Output of a DFT surrogate for materials that may not exist.

| Compound | Method | Remark | Valence band offset (KSbO3 relative to KTaO3) [eV] |
|---|---|---|---|
| KSbO3/KTaO3 heterojunction, coherently strained to (001)-oriented SrTiO3 | an ML model of a dielectric-dependent hybrid + SOC | this method failed a lab check | -0.1 |